Machine-learning estimates, not calculations

When rhenium at the zirconium position adjacent to tantalum at the zirconium position in baddeleyite (ZrO$_{2}$) is calculated with ML-predicted HSE06, the association energy (Fermi level at the host's own trapped hole's level, isolated defects minus complex) is -0.34 eV.
When indium at the molybdenum position adjacent to indium at the molybdenum position in molybdenite (MoS$_{2}$) [P6$_{3}$/mmc] is calculated with ML-HSE06, the association energy (Fermi energy at the valence band edge, isolated defects minus complex) is -0.04 eV.
When vacancy-assisted diffusion of substitutional zinc on silicon sites in 4H-SiC [P6$_{3}$mc] (1- charge state) is calculated with estimated r2SCAN, the migration barrier is 3.67 eV.
When an interstitial fluorine atom adjacent to a native oxygen interstitial in α-quartz SiO$_{2}$ is calculated with ML-predicted HSE06, the association energy (($\mathrm{F_{i}}$-$\mathrm{O_{i}}$)$^{×}$ from $\mathrm{F_{i}}^{×}$ + $\mathrm{O_{i}}^{×}$, isolated defects minus complex) is 1.91 eV.
When manganese hopping between interstitial positions in monoclinic HfO$_{2}$ [P2$_{1}$/c] (neutral charge state) is calculated with ML-predicted r2SCAN, the migration barrier is 2.69 eV.
When silicon hopping between interstitial positions in GaN (neutral charge state) is calculated with ML-HSE06, the migration barrier is 1.16 eV.
We ran surrogate HSE06 on carbon at the oxygen position adjacent to indium at the zirconium position in monoclinic HfZrO$_{4}$ [Pc] (ordered alloy) (remark: shallow levels aren't counted) and found that its (3+/+) charge transition level above the VBM is 3.1 eV.
We ran estimated HSE06 on chlorine at the nitrogen position adjacent to fluorine at the nitrogen position in sinoite (Si$_{2}$N$_{2}$O) (remark: shallow levels aren't counted) and found that its (4+/2+) charge transition level above the VBM is 1.71 eV.
We ran ML-predicted HSE06 on aluminum at the titanium position adjacent to an interstitial nickel atom in rutile TiO$_{2}$ [P4$_{2}$/mnm] (remark: shallow levels aren't counted) and found that its (+/0) charge transition level below the CBM is 1.56 eV.
When indium hopping between interstitial positions in ZnO (1+ charge state) is calculated with surrogate r2SCAN, the migration barrier is 0.83 eV.
We ran ML-estimated HSE06 on Ag on In's site next to N on O's site in bixbyite In2O3 [Ia-3] (remark: shallow levels aren't counted) and found that its (+/0) charge transition level above the VBM is 2.34 eV.
We ran ML-estimated HSE06 on arsenic at the aluminum position adjacent to iodine at the oxygen position in sapphire (Al$_{2}$O$_{3}$) and found that its association energy (Fermi energy at mid-gap, isolated defects minus complex) is 0.81 eV.
When calcium at the gallium position adjacent to yttrium at the gallium position in GaSb is calculated with ML-HSE06, the association energy (($\mathrm{Ca_{Ga}}$-$\mathrm{Y_{Ga}}$)$^{×}$ from $\mathrm{Ca_{Ga}}$′ + $\mathrm{Y_{Ga}}^{×}$ + h⁺, isolated defects minus complex) is -0.02 eV.
When Ga on Zn's site next to O on Ga's site in InGaZnO4 [P2/m] (an ordered alloy) is calculated with ML-estimated HSE06, the association energy (neutral pair from neutral constituents, isolated defects minus complex) is 1.21 eV.
We ran surrogate HSE06 on As on O's site next to Sc on Ga's site in beta-Ga2O3 [C2/m] (remark: shallow levels aren't counted) and found that its (+/0) charge transition level above the VBM is 2.47 eV.
When lanthanum at the silicon position adjacent to strontium at the silicon position in hafnon (HfSiO$_{4}$) is calculated with ML-estimated HSE06 (remark: shallow levels aren't counted), the (-/2-) charge transition level below the CBM is 4.68 eV.
We ran ML-estimated HSE06 on an interstitial chlorine atom adjacent to an interstitial iron atom in Si and found that its association energy (neutral pair from neutral constituents, isolated defects minus complex) is 0.7 eV.